This document contains no calculations or measurements, only machine-learned estimates of what each named method would give. Some random noise has been added.

In the surrogate HSE06 description of Ga on Si's site next to interstitial N in HfSiO4 (I41/amd), the pair binding energy (energy released on pairing) for neutral defects is 1.70 eV.
For reference, the surrogate r2SCAN solute segregation energy (energy with the dopant at its preferred interface site less that with it in the semiconductor) for substitutional Bi on the Si site where Re meets SiGe(001) (remark: an idealized interface) is about -0.9 eV.
For a Te–Ti defect pair (Te_Ge–Ti_Ge) in diamond-cubic germanium, surrogate HSE06 gives the association energy for neutral defects (isolated defects minus complex) as 1.1 eV.
Entry for the Pt–vacancy complex (Pt_B–V_As) in cubic BAs: surrogate HSE06 pair binding energy (positive = bound) for neutral defects = about 4.59 eV.
For Ag(111)/B-terminated aluminium diboride-structured TaB2(0001) with 1.0e15 atoms/cm² of O between film and substrate (remark: not checked against measurements), the surrogate r2SCAN relaxed adhesion energy (work per area to split the interface, minimized over which surface keeps the impurity) is 0.8 J m⁻².
Note that the surrogate HSE06 binding energy of the complex (neutral pair from neutral constituents, > 0 is attractive) for the P_Ge-Zn_Ge complex in α-germanium is about 1.6 eV.
For the Pd(111)/ZrO2(001) (tetragonal zirconia type) boundary decorated with an amount of Cl equivalent to 0.92 ML (remark: not checked against measurements), we find the surrogate r2SCAN work of separation after relaxation to be about 0.42 J m⁻².
Surrogate HSE06 puts the binding energy of the complex for neutral defects (positive means attraction) for the Cu–La complex (Cu_Sc–La_Sc) in cubic Sc2O3 (Ia-3, #206) at 0.52 eV.
Method: surrogate HSE06; property: binding energy (positive if they attract) (between neutral defects); structure: a lithium–sulfur defect pair (Li_i–S_i) in Ge; value: 1.1 eV.
For a system consisting of an overlayer of In(101) on Al-terminated 211 MAX-structured V2AlC(0001) with 4.6e14 Cl atoms per square centimetre at the buried interface (remark: this method has passed no lab check, and failed one on pairs that react), the surrogate r²SCAN+rVV10 relaxed separation work is about 0.87 J m⁻².
Our surrogate r2SCAN estimate of the dopant segregation energy for the Ca5Si3/Ge(001) interface with an interstitial W atom (remark: an idealized interface) is about -2.58 eV.
For the complex formed when one Cr atom in an interstitial position joins a complex of one vacancy and four In on adjoining lattice sites in diamond cubic Si (Fd-3m), we find the surrogate HSE06 capture energy (drop in energy on adding one neutral interstitial to the neutral cluster) to be 1.3 eV.
The surrogate r2SCAN prediction for the relaxed separation work (lower of the values for leaving the impurity on the film or on the substrate) of the Ir(111)/A-type sesquioxide-structured La2O3(0001) interface with 1.3e15 S atoms per square centimetre (remark: not checked against measurements) is 0.38 J m⁻².
Based on surrogate HSE06, the pair binding energy (positive = bound) for neutral pair from neutral constituents for a pair made of a bismuth-for-nitrogen substitution and an interstitial chlorine atom in hexagonal BN is estimated at 1.4 eV.
For α-Ge containing the Al_i defect attached to a dopant-vacancy complex of composition Ga4V (remark: all defects neutral), the surrogate HSE06 incremental interstitial binding energy is 3.55 eV.
